According to ML-r2SCAN+U shifted to the HSE06 gap, CoW2Cl10 (C2/c) has a n_c(589 nm) of 2.0. At the ML-DFT (r2SCAN) level, Sc13Nb3Sn2C3 (Cmcm, orthorhombic) shows a D(E_F) of 0.7 per eV per atom.